A fitted model's guesses for known or invented materials

Si2(CN2)N2 (P21)
functional: ML-r²SCAN+rVV10 shifted to the HSE06 gap
refractive index at long wavelengths: 1.84

AgF<sub>15</sub>Sm<sub>3</sub>Yb (No. 67)
functional: ML-r²SCAN shifted to the HSE06 gap
refractive index at long wavelengths: 1.60

Cs<sub>3</sub>KO<sub>8</sub>W<sub>2</sub> (No. 164)
functional: ML-r²SCAN shifted to the HSE06 gap
refractive index at long wavelengths: 1.72

C<sub>18</sub>H<sub>10</sub>Zn<sub>2</sub>CuO<sub>14</sub> (No. 2)
functional: ML-r²SCAN+rVV10 shifted to the HSE06 gap
refractive index at long wavelengths: 1.74

Al<sub>2</sub>InO<sub>6</sub>Sc (No. 33)
functional: ML-r²SCAN shifted to the HSE06 gap
refractive index at long wavelengths: 1.87

AlF<sub>6</sub>Fr<sub>2</sub>Na (No. 225)
functional: ML-r²SCAN shifted to the HSE06 gap
refractive index at long wavelengths: 1.532

Sr2BiAsO6 (P4mm)
functional: ML-r²SCAN shifted to the HSE06 gap
refractive index at long wavelengths: 2.02

BCl<sub>4</sub>I<sub>9</sub>La<sub>3</sub>Tl (No. 147)
functional: ML-r²SCAN shifted to the HSE06 gap
refractive index at long wavelengths: 2.03